Estimates, from a fitted model

For each compound: ML-estimated lattice parameter a [Å]; ML-estimated highest phonon frequency [THz]; ML-estimated Debye characteristic temperature [K]
DyRu3Si (Pm-3m) | 4.99 11.5 330
LaNi0.63Co0.21Bi2.04 (P4/nmm) | 5.83 5.57 180
Cs3Pb20 (Pm-3n) | 10.0 3.28 100
MoPd3 (P63/mmc) | 4.42 6.68 350
HOsI8N2O3F6 (P-421m) | 10.6 46.4 130
Hf3Fe3.98Co0.02Si6 (I4/mmm) | 7.7 13.7 480
YbNb3N6 (P6322) | 5.82 24.7 510
KEuSe2O9 (P3121) | 7.2 28.8 260
ScNbSn2As2 (R3m) | 4.04 8.24 300
Cd2NH (Fm-3m) | 6.06 34.9 240
K2BaSiO4 (P63cm) | 8.0 28.2 330
EuAl0.2Ga3.8 (I4/mmm) | 4.50 7.59 260
AlFe3Sn (Pm-3m) | 5.13 10.3 350
YZnGa (P63/mmc) | 4.34 6.63 360
SrLi2PbSe4 (P31) | 7.0 9.34 200
Co0.85Al0.15 (Fm-3m) | 4.75 10.0 460